Learned estimates of DFT results for possibly hypothetical materials.

formula & space group & system & theory & remark & defect formation energy at mid-gap [eV] \\
\hline
As3Co & #204 & Ga_As, in the growth limit that most favours this defect & ML-r2SCAN with HSE06 band edges & further charges may be stable & 0.49 \\
B2ZnTiO6 & P21/c & Zn on B's site, in the growth that favours it most & ML-r2SCAN with HSE06 band edges & further charges may be stable & 1.78 \\
zinc-blende MgS & - & Mn_Mg, in the growth limit that most favours this defect & ML-r2SCAN+rVV10 with HSE06 band edges & further charges may be stable & 0.04 \\
BaO6Sb2 & #136 & Pr_Ba, in the growth limit that most favours this defect & ML-r2SCAN with HSE06 band edges & further charges may be stable & -0.60 \\
HfP2S6 & #43 & F_S, in the growth limit that most favours this defect & ML-r2SCAN+rVV10 with HSE06 band edges & further charges may be stable & 1.35 \\
HfSiO4 & I41/amd & Sb on Hf's site, in the growth that favours it most & ML-r2SCAN with HSE06 band edges & further charges may be stable & 1.45 \\
NbO4Sc & #52 & Se_O, in the growth limit that most favours this defect & ML-r2SCAN with HSE06 band edges & further charges may be stable & 2.03 \\
PbS & #225 & Cl_S, in the growth limit that most favours this defect & ML-r2SCAN+rVV10 with HSE06 band edges & further charges may be stable & -0.07 \\